crystal & space group & system & theory & remark & result \\
\hline
C$_{3}$H$_{6}$K$_{2}$N$_{10}$O$_{4}$(001) surface & P$\bar{1}$ & - & ML-r²SCAN+rVV10 & - & E$_{surf}$ 0.23 J/m^2 \\
SnVTi$_{6}$ & Cmm2 & - & ML-r2SCAN & - & compression modulus 110 GPa \\
SrSi on InP(001) & - & - & ML-r2SCAN & - & γ$_{int}$ -0.57 J/m^2 \\
YTa3O6 & P6322 & - & ML-r2SCAN & - & formation energy from the elements -2.99 eV/atom \\
Cu$_{2}$KF$_{6}$ & I422 & - & ML-r2SCAN & - & estimated bandgap 0.00 eV \\
Cs$_{2}$BaGeSeS$_{3}$ & P1 & - & ML-HSE06 & - & high-frequency dielectric constant 3.78 \\
MoMnCs$_{4}$F$_{9}$ & Fdd2 & - & ML-r²SCAN+U & - & effective mass of a hole (m*$_{h}$) 34 mₑ \\
CsAu5 & P6/mmm & - & ML-r2SCAN & - & ρ(300 K) 17.0 μΩ cm \\
tetragonal Ba$_{2}$OTe(001) with a cubic Bi$_{4}$Si$_{3}$O$_{12}$(100) overlayer & - & - & ML-r²SCAN+rVV10 & this method failed a lab check & work per unit area to separate the interface into two free surfaces 0.59 J/m^2 \\
VInTe$_{4}$(100) surface & I4$_{1}$/amd & - & ML-RPBE & - & H adsorption energy (RPBE) 0.50 eV \\
AgNiCdGeSe4 & I-4 & Cd vacancy, in the growth that favours it most & ML-r²SCAN+rVV10 with HSE06 band edges & further charges may be stable & defect formation energy with E$_{F}$ halfway between the VBM and CBM 0.79 eV \\
Ca$_{3}$Ag on top of Al$_{2}$O$_{3}$ & - & - & ML-r2SCAN & a learned potential made the glass; this method failed a lab check & effective work function (EWF) 3.29 eV \\
crystalline Cr$_{3}$Ta on top of HfO$_{2}$ & - & - & ML-r2SCAN & a learned potential made the glass; this method failed a lab check & effective work function (EWF) 3.89 eV \\
amorphous SiO$_{2}$/HfO$_{2}$ stack with an oxide layer whose cations are 75% phosphorus and 25% niobium & - & - & ML-r2SCAN & a learned potential made the glass; this method failed a lab check; the HfO2 is largely crystalline & threshold voltage shift -0.473 V \\
CaRbAsS$_{4}$(001) surface & P2$_{1}$/m & - & ML-r2SCAN & - & E$_{vac}$ − E$_{VBM}$ 4.37 eV \\
ML ZrSe$_{3}$ on a Pd(110) electrode & - & - & ML-r²SCAN+rVV10 with HSE06 band edges & this method failed a lab check & n-SBH 0.39 eV \\
Ba4Ca3Tl2Te8 & P-3m1 & - & ML-r²SCAN+rVV10 & - & electron effective mass m* 0.48 mₑ \\
amorphous Mo52Ta32Co16 & - & - & ML-r2SCAN & a learned potential made the glass & ΔE$_{form}$ 0.21 eV/atom \\
Cs$_3$ZnH$_5$ & I4/mcm, no. 140 & Al-for-Zn substitution & ML-HSE06 & further charges may be stable & trap level E$_{t}$ − E$_{v}$ (+/0) 3.15 eV \\
ZnZr$_{2}$N(150) surface & Cmcm & - & ML-RPBE & - & Cl adsorption energy (RPBE) -2.15 eV \\
In$_{x}$Ga$_{1-x}$As (x = 0.8125)/In$_{0.1875}$Al$_{0.75}$Ga$_{0.0625}$As$_{0.5}$Sb$_{0.5}$, strained to InP (001) & - & - & ML-HSE06 with spin–orbit coupling & this method failed a lab check & conduction band discontinuity ΔE$_{c}$ (positive if higher in the second layer) 1.13 eV \\
Mg3Ni2P2 & P-31c & (10-11) surface & ML-r2SCAN & - & WF 3.43 eV \\
N$_{29}$H$_{4}$ & P$\bar{1}$ & carriers: holes & ML-HSE06 with spin-orbit coupling where it matters, averaged at 300 K & - & average hole effective mass (HSE06) 11.4 mₑ \\
ML GaS on a Rh(100) electrode & - & - & ML-r²SCAN+rVV10 with HSE06 band edges & this method failed a lab check & n-SBH 1.05 eV \\
HfO$_{2}$–ZrO$_{2}$–TiO$_{2}$–Ta$_{2}$O$_{5}$ glass (34.3 mol% HfO$_{2}$, 34.3 mol% ZrO$_{2}$, 21 mol% TiO$_{2}$, 10.5 mol% Ta$_{2}$O$_{5}$) & - & - & ML-r2SCAN & a learned potential made the glass & static dielectric constant ε$_{0}$ 21.8 \\
CsSe$_{3}$S$_{3}$ & P$\bar{1}$ & S$_{\mathrm{i}}$ & ML-HSE06 & further charges may be stable & trap level E$_{t}$ − E$_{v}$ (+/0) 0.24 eV \\
Au$_{3}$MgBa$_{2}$(100) surface & Fmmm & - & ML-r2SCAN & - & E$_{surf}$ 0.58 J/m^2 \\
Ga$_{5}$ZnHf(001) surface & P4/mmm & - & ML-r2SCAN & - & WF 4.34 eV \\
Tl$_{7}$RbS$_{8}$ & Pbcm & V$_{\mathrm{S}}$, in the growth that favours it most & ML-r²SCAN+rVV10 with HSE06 band edges & further charges may be stable & defect formation energy with E$_{F}$ halfway between the VBM and CBM 0.45 eV \\
Fd-3m PrPt2(100) on P4/nmm LaCuOSe(100) & - & - & ML-r²SCAN+rVV10 & this method failed a lab check & work per unit area to separate the interface into two free surfaces 1.74 J/m^2 \\
Al$_{0.4375}$Ga$_{0.5625}$P$_{0.6875}$Sb$_{0.3125}$/Al$_{0.5}$Ga$_{0.5}$As$_{0.75}$P$_{0.25}$, strained to AlAs$_{0.75}$P$_{0.25}$ (001) & - & - & ML-HSE06 with spin–orbit coupling & this method failed a lab check & conduction band discontinuity ΔE$_{c}$ (positive if higher in the second layer) 0.06 eV \\
amorphous Al76La24 oxynitride with 33% N & - & - & ML-r²SCAN with HSE06's shift & a learned potential made the glass; this method failed a lab check & estimated Tauc-plot optical bandgap 4.35 eV \\